# Predictions of a model fitted to DFT for materials that may not exist (not simulated directly)

According to ML-r²SCAN+U, theophrastite (Ni(OH)2) has an electron effective mass m* of 0.48 m₀.
According to ML-DFT (r2SCAN), the (30-31) surface of Ti2PdAl3 (P63/mmc) has a surface energy per unit area of 1.87 J/m^2.
At the ML-DFT (r2SCAN) level, the zirconium palladium silicide ZrPd2Si2 (I4/mmm, no. 139) (remark: without LO-TO splitting) shows a highest optical phonon frequency at Γ of 494 cm^-1.
According to ML-hybrid DFT (HSE06), N on O's site in TmAsO4 (I41/a) (remark: further charges may be stable; 4f levels left out) has an ε(0/−) − E_v of 2.81 eV.
At the ML model of the study of adsorption in HSE06+D4 (starting from r²SCAN's structures) level, a Mg2SnSiN4(010) slab (Pmn2_1, no. 31) shows a CO adsorption energy (HSE06+D4) of -0.91 eV.
At the ML-r²SCAN+rVV10 level, Pb6TeO4 (Cmcm, no. 63) shows a ħω_p of 1.60 eV.
According to ML-RPBE, the (111) face of manganese nickel strontium nitride MnNi20Sr2N6 (Fm-3m, no. 225) has a DFT-RPBE adsorption energy E_ads of H of -0.65 eV.
According to ML-DFT (r2SCAN), V9Cr2Mo6Ir2 (R3m) has a bulk modulus B of 244 GPa.
According to ML-hybrid DFT (HSE06), CsInNa2I4 (P2/m) has an estimated band gap of 3.22 eV.
At the ML-r²SCAN+rVV10 level, the TiN(001)/Al2SiO5(101) interface (remark: this method failed a lab check) shows an ideal work of separation (W_sep) of 0.90 J/m^2.
At the ML-DFT (r2SCAN) level, the Sc-Pd-Au compound Sc6PdAu5 (Cmmm, no. 65) shows a bulk modulus B of 116 GPa.
At the ML-DFT (r2SCAN) level, Si17.4Al6.9Zr6.5Mg5.4O63.7 glass (remark: a learned potential made the glass) shows an ε_s of 7.9.